Estimates, from a fitted model

For each compound: ML-estimated enthalpy of formation [eV/atom]; ML-estimated Young's modulus [gigapascals]; ML-estimated mean atomic volume [Å³]
La4.85Sr0.15Pb4 (space group Pnma, orthorhombic) -0.73, 57, 33.8
HoSCl -2.48, 52, 25.9
Ba3Sb2 (space group Ia-3) -1.17, 36.5, 42.7
Mg3Ge -0.22, 73, 20.6
Cu3NiSe2 -0.22, 68, 15.36
Cl6FeSi -1.32, 22.4, 24.5
BaH4SO6 (space group C2/c, monoclinic) -1.75, 32.5, 11.45
Fe3SnSb18Pd6 -0.26, 114, 22.3
La3In22 -0.31, 49.0, 26.2
MgSi -0.10, 96, 19.13
Dy2Mo3O12 (space group C2/c, monoclinic) -2.62, 88, 13.98
NbV2 -0.09, 108, 15.34
Ti6InN9 (space group Cmcm, orthorhombic) -1.39, 313, 10.55
Mn2.95Fe0.05N1.95 -0.41, 219, 10.42
KBaN -0.33, 29.7, 26.8
Sm4Cu3O9 -2.67, 175, 12.59
FeF5 -1.70, 26.8, 13.26
Rb2GeI6 -0.92, 13.5, 41.2
Gd0.94Ce0.06CoO2.968 -2.61, 235, 10.64
AsPbO4 -1.36, 77, 14.31
Mg4Si3C -0.10, 112, 17.13
MnGe2Bi4Te10 -0.23, 48.8, 30.6
SbNO -0.48, 45.5, 17.89